Approximate values from a learned model for known or invented materials (not calculations).

We ran ML-r2SCAN+rVV10 with HSE06 band edges on a cubic HfN(100)/cubic Na₂Se(111) Schottky contact (remark: this method failed a lab check) and found that its E_c − E_F at the interface is -0.1 eV. When amorphous Hf₀.₇₁Ta₀.₂₆La₀.₀₃O₂.₁₁ is calculated with ML-r2SCAN+rVV10 (remark: a learned potential made the glass), the ΔE_f is -3.6 eV atom⁻¹.